Estimates for ideal, clean interfaces

## Pnma Pt2Ge3(201) on Pm-3m FeNi3(100)
ML-estimated r²SCAN+rVV10 results
work of separation: 3.63 J/m²

## hexagonal CrSb(10-10) on orthorhombic Cr3C2(101)
ML-estimated r²SCAN+rVV10 results
work of separation: 2.55 J/m²

## cubic KCl(100) on tetragonal InGaSb2(100) [zincblende (110)]
ML-estimated r²SCAN+rVV10 results
work of separation: 0.25 J/m²

## fcc Th(111) on rhombohedral BaGeF6(11-20)
ML-estimated r²SCAN+rVV10 results
remark: this method failed a lab check: work of separation
work of separation: 1.09 J/m²

## cubic V3Si(100) on tetragonal WB(001)
ML-estimated r²SCAN+rVV10 results
work of separation: 4.35 J/m²

## half-Heusler HoNiSb(110) on rock-salt KI(110)
ML-estimated r²SCAN+rVV10 results
work of separation: 0.52 J/m²

## Fm-3m YH2(111) on P4/nmm BaHCl(001)
ML-estimated r²SCAN+rVV10 results
remark: this method failed a lab check: work of separation
work of separation: 0.32 J/m²

## TiSi2(010) (Cmcm) on orthorhombic Cd2GeAs4(001)
ML-estimated r²SCAN+rVV10 results
remark: this method failed a lab check: work of separation
work of separation: 1.73 J/m²

## cubic YSe(100) on chalcopyrite MgGeP2(101)
ML-estimated r²SCAN+rVV10 results
remark: this method failed a lab check: work of separation
work of separation: 0.99 J/m²

## rhombohedral Bi(0001) on tetragonal Nb21S8(110)
ML-estimated r²SCAN+rVV10 results
work of separation: 2.34 J/m²

## R-3m Ti5Al2C3(0001) on R-3m KPrO2(10-14)
ML-estimated r²SCAN+rVV10 results
remark: this method failed a lab check: work of separation
work of separation: 0.93 J/m²

## interface between Tl(0001) and TiSi(210)
ML-estimated r²SCAN+rVV10 results
remark: this method has passed no lab check, and failed one on pairs that react
work of separation: 1.18 J/m²

## P4/nmm Ba2OTe(001) on Fm-3m KCl(100)
ML-estimated r²SCAN+rVV10 results
work of separation: 0.22 J/m²

## hcp Tl(10-11) on cubic SrSe(100)
ML-estimated r²SCAN+rVV10 results
remark: this method failed a lab check: work of separation
work of separation: 0.48 J/m²

## cubic LiBr(100) on monoclinic Pb2O3(10-1)
ML-estimated r²SCAN+rVV10 results
work of separation: 0.56 J/m²

## cubic TmAu(111) on δ-NbN(100)
ML-estimated r²SCAN+rVV10 results
work of separation: 2.02 J/m²

## trigonal Sc2C(10-10) on cubic ScAl3(111)
ML-estimated r²SCAN+rVV10 results
work of separation: 1.95 J/m²

## Pm-3m YB6(110) on Pm-3m NbO(100)
ML-estimated r²SCAN+rVV10 results
work of separation: 3.58 J/m²

## C2/c Cu6Sn5(110) on P6/mmm YSi2(10-11)
ML-estimated r²SCAN+rVV10 results
work of separation: 1.65 J/m²

## Pm-3m HoTl(111) on Pm-3m PrCd(111)
ML-estimated r²SCAN+rVV10 results
work of separation: 2.43 J/m²

## Fd-3m Ti2C(111) on Pm-3m LaB6(111)
ML-estimated r²SCAN+rVV10 results
work of separation: 4.16 J/m²

## interface between Sr(001) and SrO(110)
ML-estimated r²SCAN+rVV10 results
remark: this method failed a lab check: a work of adhesion's change between two substrates
work of separation: 1.13 J/m²

## Fm-3m TaN(100) on Cmcm V2B3(111)
ML-estimated r²SCAN+rVV10 results
work of separation: 2.87 J/m²

## MAX-phase Zr2InN(10-10) on orthorhombic KO(110)
ML-estimated r²SCAN+rVV10 results
remark: this method failed a lab check: work of separation
work of separation: 0.36 J/m²